Estimates only: a machine-learned model predicted what each named method would give, and no value below is a calculation or measurement. Some random noise has been added.

The estimated hybrid DFT (HSE06) result for the binding energy (positive if they attract) (between neutral defects) of a nearest-neighbor H_O–Mo_Sr pair in tetragonal SrTiO3 (I4/mcm) is 1.8 eV.
System: In(101) bonded to zircon-structured ScPO<sub>4</sub>(100) with 1/2 ML of C in between (remark: not checked against measurements); functional: estimated DFT (r2SCAN); relaxed work of separation: 0.1 J/m2.
Note that the estimated DFT (r2SCAN) relaxed separation work (lower of the values for leaving the impurity on the film or on the substrate) for the Sr(111)/C-terminated tungsten carbide-structured WC(0001) junction incorporating H at an areal density of 2.6 nm^-2 (remark: not checked against measurements) is 3.32 J/m2.
For the Cu_{Si}-Hfᵢ associate in zircon (ZrSiO₄), the association energy (neutral defects, isolated defects minus complex) at the estimated hybrid DFT (HSE06) level of theory is 10.01 eV.
[estimated hybrid DFT (HSE06)] The complex binding energy (neutral defects, > 0 is attractive) for a pair made of an interstitial copper atom and an interstitial scandium atom in zinc-blende Si0.5Ge0.5 (F-43m, chemically ordered alloy) is 0.9 eV.
The estimated hybrid DFT (HSE06) value of the binding energy (positive if they attract) (between neutral defects) for the Na-Na pair (Naᵢ–Naᵢ) in beta-Ga₂O₃ is 1.01 eV.
This section concerns one As atom in place of a host Si atom located at the Si(001)/ScPd<sub>2</sub>Ga boundary (remark: an idealized interface), whose dopant segregation energy in estimated DFT (r2SCAN) is -0.61 eV.
The estimated hybrid DFT (HSE06) functional places the total complex binding energy (summed formation energies of the neutral constituents minus that of the neutral cluster) for a vacancy decorated with two Sb and one Si on adjacent substitutional sites in germanium (Ge) at 3.05 eV.
Note that the estimated DFT (r2SCAN) relaxed work of separation (cost per unit area of detaching the film, with the impurity on the more favourable face) for the W(110)/wurtzite-structured ZnO(10-10) interface with N impurities at 6.0e14 cm⁻² (remark: not checked against measurements) is 1.2 J/m2.
For a system consisting of V-terminated 211 MAX-structured V<sub>2</sub>AlC(0001) coated with V(110), with 4.4 atoms of B per square nanometre at the boundary (remark: not checked against measurements), the estimated DFT (r2SCAN) film-substrate work of separation (including relaxation, with the impurity remaining on the surface where it is more stable) is 5.68 J/m2.
Next is the Ta/SiGe(110) heterointerface hosting Mg substituting for Si (remark: an idealized interface), where estimated DFT (r2SCAN) puts the best-site segregation energy at about -2.3 eV.
Using estimated hybrid DFT (HSE06), we find that the trap binding energy (last interstitial only, all species neutral, positive if trapped) for Cr at an interstitial site bound to a single Bi2V defect in diamond cubic silicon (Fd-3m) is 2.06 eV.
[estimated DFT (r2SCAN)] The interfacial work of separation (both surfaces relaxed, impurity retained by the one that binds it more strongly) for VSi-terminated A15-structured V<sub>3</sub>Si(001) coated with NiAl(110), with F at 3.1 atoms per nm² at the boundary (remark: not checked against measurements) is 1.44 J/m2.
Q: What is the estimated DFT (r2SCAN) dopant segregation energy (best interface site relative to the semiconductor interior, negative if the interface is preferred) for an extra S atom between lattice sites at the Si(001) face beneath a layer of Mo (remark: an idealized interface)? A: -1.8 eV.
In this work, the dopant segregation energy for an interstitial O atom where Sb meets Si(111) (remark: an idealized interface) at the estimated DFT (r2SCAN) level is -0.2 eV.
When the S–H complex (Sᵢ–H_{Sb}) in GaSb-I is treated with estimated hybrid DFT (HSE06), the complex binding energy for neutral defects (positive means attraction) is 3.3 eV.
